Output of a DFT surrogate

La3NSe (Pnma) was studied in ML-r2SCAN+rVV10, where its incompressibility equals 70 GPa. Within ML-GW (G0W0@r2SCAN), MgScInGa2Se3S3 (P-1) is found to have a predicted band-gap energy of 2.49 eV. Within ML-HSE06 + spin-orbit coupling, the interface of Si1−xGex (x = 0.28125) with Si1−xGex (x = 0.375), (001) orientation, at the in-plane lattice constant of Si0.15625Ge0.84375 (remark: this method failed a lab check) is found to have a valence band offset (Si0.71875Ge0.28125 relative to Si0.625Ge0.375) of -0.05 eV. Within ML-r2SCAN, amorphous Al-doped SiO2 (8 cation % Al) (remark: a learned potential made the glass) is found to have a predicted band gap including tail states of 5.19 eV. Within ML-r2SCAN+rVV10 with HSE06 band edges, P6/mmm LaZn5(10-10) on P-3m1 MgBr2(0001), fit 2 (remark: this method failed a lab check) is found to have an n-type SBH of 0.85 eV. ZnSiPbXe4F18 (Cmmm) was studied in ML-r2SCAN, where its electronic part of the relative permittivity at the r²SCAN level equals 2.45. Nb3Se8Br4 (P-1) was studied in ML-r2SCAN+rVV10, where its hole eff. mass equals 4.3 m0. Within ML-HSE06, on the structure from r2SCAN+rVV10, BaSnTe3 (C2/m) is found to have an electronic contribution to the relative permittivity at the HSE06 level of 8.4. Within an ML model of a dielectric-dependent hybrid + spin-orbit coupling, the interface of BaxCa1−xHfO3 (x = 0.5) with La0.5Y0.5Al0.5Lu0.5O3, (001) orientation, at the in-plane lattice constant of BaSn0.25Ti0.75O3 (remark: this method failed a lab check) is found to have a valence band offset (Ba0.5Ca0.5HfO3 relative to La0.5Y0.5Al0.5Lu0.5O3) of -0.75 eV. Pt3Ga5 (I4/m) was studied in ML-r2SCAN, quasi-harmonic to first order, where its average linear CTE at room temperature (r2SCAN) equals 12.8 ppm/°C. Within ML-r2SCAN+rVV10 with HSE06 band edges, a lead (111)/yttrium tantalate (010) stack is found to have an n-type SBH of 1.04 eV. A dilute Mn solute in Ag (Fm-3m) was studied in ML-r2SCAN, where its ΔH_sol (elemental solute reference) equals 0.21 eV. Within ML-r2SCAN+rVV10 with HSE06 band edges, Pna21 ZnGeN2(010) on Fm-3m SrO(100) is found to have a valence band offset (ZnGeN2 relative to SrO) of 1.13 eV. amorphous Zr22Si50S12Te16 was studied in ML-r2SCAN (remark: a learned potential made the glass), where its static k value equals 17.1. BaHfCo2 (P4/mmm) was studied in ML-r2SCAN, where its ωp equals 3.17 eV. amorphous B83Ti17 oxide was studied in ML-r2SCAN with HSE06's shift (remark: a learned potential made the glass; this method failed a lab check), where its predicted Tauc gap equals 4.89 eV. Within ML-PBEsol, a (10-14)-oriented Gd8Pu4O15 surface (P3m1) is found to have a work function φ of 2.57 eV. Li4HgCdSn2S8 (Cmce) was studied in ML-r2SCAN, where its εs equals 10.0. Within ML-r2SCAN, an isolated Sn solute atom in Al is found to have a ΔH_sol (elemental solute reference) of 1.14 eV. Within ML-r2SCAN+rVV10 with HSE06 band edges, interstitial As in Ga4SbAs3 (P-43m) (remark: further charges may be stable) is found to have a (-/0) CTL above the VBM of 0.60 eV. Within ML-r2SCAN+rVV10 with HSE06 band edges, a barium (110)/yttrium phosphate (100) stack is found to have an n-type SBH of 2.10 eV. the zinc oxide (000-1)/ErPt3 interface was studied in ML-r2SCAN, where its interface energy E_int equals -0.20 J m⁻². Within ML-r2SCAN, quasi-harmonic to first order, ZrRu (Pm-3m) is found to have an average linear CTE at room temperature (r2SCAN) of 6.4 ppm/°C. Within ML-r2SCAN+rVV10, Pnma titanium monosilicide (110)/P213 ruthenium monosilicide (100) (remark: this method failed a lab check) is found to have a work of separation (WoS) of 3.55 J m⁻².